A fitted model's guesses for materials that may not exist:

Compound; Space group; Functional; L*
SrVP; P4/nmm; ML-r²SCAN+rVV10; 66.4
NiSc₂Ca; R3̄m; ML-r²SCAN; 75.7
RuPdZnSn; Pmmm; ML-r²SCAN; 74.0
VWN; P3m1; ML-r²SCAN; 79.2
GaCo₆B₂; Cmmm; ML-r²SCAN; 79.1
PdIr₄NiTa₈; Cc; ML-r²SCAN; 78.7
Zn₃Sr₂Li; Pnnm; ML-r²SCAN; 85.8
Cu₄Fe₈Sb₃Se; Imm2; ML-r²SCAN; 77.2
Mg₆AgSr₂; P3̄m1; ML-r²SCAN; 90.0
Pd₄MnLa₂Sb₃; P4̄m2; ML-r²SCAN; 72.8
GaY₅; P4/mmm; ML-r²SCAN; 75.6
Y3Au7As4; C2/m; ML-r²SCAN; 77.1
Ba2Zn2SbMn; P-6m2; ML-r²SCAN+rVV10; 71.6
Pt₁₉Zn₁₅Sc₄Li; Fmm2; ML-r²SCAN; 79.8
Ca₃CuSi₁₆Ni₅; I222; ML-r²SCAN; 76.8
AuIn₄Y; Cmmm; ML-r²SCAN; 87.2
BaLi3As; I4mm; ML-r²SCAN; 59.6
Au₈Ba₃; C2/m; ML-r²SCAN; 73.2
ZnTa₄C₂Sb; P6̄m2; ML-r²SCAN; 77.4
YNiRhIr; Pmmm; ML-r²SCAN; 81.1
RuCu4Zn5; Pmmm; ML-r²SCAN; 83.5
InMg₅; P6̄2m; ML-r²SCAN; 95.7
CaTi8Co6Cu3; P4/mmm; ML-r²SCAN; 75.3
PdCu₃SbSe₅; P1; ML-r²SCAN+rVV10; 65.7
InAuCa₄; P2₁/m; ML-r²SCAN; 83.1
Ni₁₆In₂₄Mg₃Sr₂₁; F222; ML-r²SCAN; 78.6
Mg₆LiB₂; P3m1; ML-r²SCAN; 91.2
W₂Cu₂Sr₃; Immm; ML-r²SCAN; 75.7
Cu₃Te₂S; Imm2; ML-r²SCAN; 84.5
Sm₂CaCSb; P4/mmm; ML-r²SCAN; 62.4
Cu6Zn2Ge; P-1; ML-r²SCAN; 86.2
Ca₂ZnNi; I4/m; ML-r²SCAN; 81.1